1. Sc$_{3}$LaSi$_{8}$O$_{4}$ in Pmmm: ML-r²SCAN bulk modulus 109 GPa
2. Nd3GeNi in C2/m, (10-1) surface: ML-r²SCAN surface energy 0.87 J/m2
3. amorphous Si96Al4 oxynitride with 17% N: an ML model of a learned potential density 2.40 g/cm³
4. amorphous (ZrO$_{2}$)$_{0.453}$(HfO$_{2}$)$_{0.442}$(La$_{2}$O$_{3}$)$_{0.105}$: ML-r2SCAN+rVV10 (remark: a learned potential made the glass) Young's modulus 126 GPa
5. monolayer phosphorene in contact with TiSe$_{2}$: ML-r2SCAN+rVV10 unrelaxed work of separation 0.29 J/m²
6. MnCo2Si2 in C2/m: ML-r²SCAN bulk modulus 172 GPa
7. TiIrSr$_{2}$O$_{6}$ in P31m: ML-r²SCAN (remark: without LO-TO splitting) top optical phonon 794 cm-1
8. tetragonal TiAlN$_{2}$(001) [rock salt (100)] on top of orthorhombic SrCaGe(001): ML-r2SCAN+rVV10 with HSE06 band edges (remark: this method failed a lab check) electron barrier 0.41 eV
9. La$_{4}$B$_{5}$Cl$_{2}$(001) in C2/m: ML-r²SCAN surface energy 0.47 J/m2
10. amorphous (B$_{2}$O$_{3}$)$_{0.75}$(Bi$_{2}$O$_{3}$)$_{0.25}$: ML-r2SCAN+rVV10 (remark: a learned potential made the glass) formation energy -2.19 eV/atom
11. lanthanum(II) bromide(0001) in P6$_{3}$/mmc: ML-r2SCAN+D4 ionization energy 4.47 eV
12. Nb$_{3}$Hf(20-21) in P6$_{3}$/mmc: ML-r2SCAN+rVV10 work function 4.02 eV
13. MgZnSb4 in P41, temperature: 300: ML-r2SCAN+rVV10 mean lattice thermal conductivity with one isotope of each element at 300 K by the Boltzmann equation in r2SCAN 4.5 W/(m K)
14. amorphous (ZrO$_{2}$)$_{0.575}$(Y$_{2}$O$_{3}$)$_{0.198}$(TiO$_{2}$)$_{0.12}$(HfO$_{2}$)$_{0.108}$: ML-r2SCAN with HSE06's shift (remark: a learned potential made the glass; this method failed a lab check) estimated Tauc gap 4.60 eV
15. Cc Cu2GeS3(010) on Pnma LaGaO3(100): ML-r2SCAN+rVV10 with HSE06 band edges valence offset (film less substrate) 3.36 eV
16. GeSe$_{3}$(0001) in P6$_{3}$mc: ML-r2SCAN+rVV10 work function 5.28 eV